These calculated values have been blurred a little, so none is exact

approximate HSE06 predicts that a complex of substitutional boron on the carbon sublattice and a V_C vacancy in 3C-SiC has a ε(+1/0) above the valence band maximum of 2.03 eV.

approximate HSE06 gives Ge on Zr's site next to N on O's site in monoclinic ZrO2 (P21/c) a complex binding energy, Ge_Zr(0) + N_O(+1) → Ge_Zr–N_O(+1) of 0.63 eV.

approximate HSE06 predicts that C on Si's site next to Zr on Si's site in α-quartz SiO2 has a transition level above valence band (+1/0) of 1.06 eV.

approximate HSE06 gives a complex of substitutional aluminum on the hafnium sublattice and substitutional nitrogen on the oxygen sublattice in polar orthorhombic HfO2 (remark: Al_Hf–N_O(+4) has rearranged away from the named sites) a transition level above valence band (+4/+3) of 1.05 eV.

approximate HSE06 predicts that the nearest-neighbour pair of a vacancy left by a missing Ga atom and Al at a site normally held by Zn in InGaZnO4 (P2/m) (an ordered alloy) (remark: Al_Zn–v_Ga can rearrange into a lower defect; the host may rearrange around v_Ga(0); v_Ga can rearrange into a lower defect) has a neutral binding energy of 1.95 eV.

approximate r2SCAN predicts that S_N with a neighbouring V_N, q = +2 in wurtzite GaN (remark: The guest and the vacancy have formal charges of one sign, so they may repel, and be kept together only by the definition) has a hopping barrier for long-range diffusion (within the (0 0 1) plane) of 4.6 eV.

approximate HSE06 predicts that a complex of Hf replacing an Al atom and substitutional O on the N sublattice in wurtzite AlN (P63mc) has a transition level above valence band (+2/+1) of 3.68 eV.

approximate HSE06 predicts that an interstitial O atom next to an interstitial H atom in bixbyite In2O3 has a binding energy evaluated at the conduction band's bottom of 1.31 eV.